These calculated values have been blurred a little, so none is exact.

Evaluating the E_bind (neutral pair from neutral constituents, positive = bound) for boron incorporated on the germanium sublattice next to arsenic incorporated on the silicon sublattice in zinc-blende Si0.5Ge0.5 (long-range-ordered alloy) with approximate HSE06 gives about 1.88 eV.
According to approximate r²SCAN, the solute–vacancy pair binding energy (negative = repulsive) for V_{W}-mediated Al_{W} diffusion in tungsten (W) (Im-3m, bcc) equals 0.26 eV.
The table lists the approximate r²SCAN trap level Et − Ev (+2/0) for F on N's site next to In on Ga's site in wurtzite GaN (P63mc) as 1.7 eV.
Note that the approximate r²SCAN free energy of grain boundary segregation for Au in hcp Co at 650 K is about -0.55 eV.
This section concerns a missing aluminum atom next to zinc incorporated on the aluminum sublattice in corundum (aluminum oxide) (remark: Zn_Al–v_Al can rearrange into a lower defect; v_Al can rearrange into a lower defect), whose E_bind ((Zn_{Al}-V_{Al}) (q = -3) from Zn_{Al} (q = -1) + V_{Al} (q = -2), positive = bound) in approximate r²SCAN is about -0.53 eV.
The approximate HSE06 number for the trap depth Ec − Et (0/-2) of hydrogen at an interstitial site next to magnesium incorporated on the aluminum sublattice in theta-aluminum oxide is about 1.31 eV.
For reference, the approximate PBE0 trap level Et − Ev (+4/+2) for a missing oxygen atom next to sulfur incorporated on the oxygen sublattice in β-gallium(III) oxide is 2.01 eV.
